Task: estimate the ML-HSE06 result for Bi3NbCaO9 in P4/mbm.
Answer: estimated energy gap 0.0 eV